{"compound": "crystalline NiW on amorphous ZrO2", "method": "ML-DFT-r2SCAN", "remark": "a learned potential made the glass", "rigid work of separation [J/m²]": 3.09}
{"compound": "YHf gate electrode on amorphous SiO₂", "method": "ML-DFT-r2SCAN", "remark": "a learned potential made the glass", "rigid work of separation [J/m²]": 3.10}
{"compound": "PdZr gate electrode on amorphous Al₂O₃, with 7 interfacial O atoms per nm²", "method": "ML-DFT-r2SCAN", "remark": "a learned potential made the glass", "rigid work of separation [J/m²]": 3.33}
{"compound": "crystalline Ir₃Ta gate electrode on amorphous HfO₂", "method": "ML-DFT-r2SCAN", "remark": "a learned potential made the glass", "rigid work of separation [J/m²]": 3.21}
{"compound": "crystalline PtW gate electrode on amorphous ZrO₂", "method": "ML-DFT-r2SCAN", "remark": "a learned potential made the glass", "rigid work of separation [J/m²]": 3.04}
{"compound": "TaLu gate electrode on amorphous HfO₂", "method": "ML-DFT-r2SCAN", "remark": "a learned potential made the glass", "rigid work of separation [J/m²]": 3.73}
{"compound": "crystalline AlTc on amorphous Al2O3 with 2 O/nm² between them", "method": "ML-DFT-r2SCAN", "remark": "a learned potential made the glass", "rigid work of separation [J/m²]": 2.19}
{"compound": "NiIr gate electrode on amorphous HfSiO₄", "method": "ML-DFT-r2SCAN", "remark": "a learned potential made the glass", "rigid work of separation [J/m²]": 1.06}
{"compound": "AuCu on amorphous HfO2 with 4.5 O/nm² between them", "method": "ML-DFT-r2SCAN", "remark": "a learned potential made the glass", "rigid work of separation [J/m²]": 2.76}
{"compound": "Tc3Ag on amorphous Al2O3", "method": "ML-DFT-r2SCAN", "remark": "a learned potential made the glass", "rigid work of separation [J/m²]": 1.00}
{"compound": "crystalline AlV on amorphous Al2O3 with 4.5 O/nm² between them", "method": "ML-DFT-r2SCAN", "remark": "a learned potential made the glass", "rigid work of separation [J/m²]": 1.88}
{"compound": "crystalline NbTcN₂ gate electrode on amorphous HfO₂", "method": "ML-DFT-r2SCAN", "remark": "a learned potential made the glass", "rigid work of separation [J/m²]": 2.29}